Estimates, from a fitted model

Using Al6TeO12? Its ML-estimated C_13 is 88 GPa.
Using Al0.44Sc0.56N? Its ML-estimated C_13 is 131 GPa.
Using Ga2B(AsO4)3? Its ML-estimated C_13 is 20.2 GPa.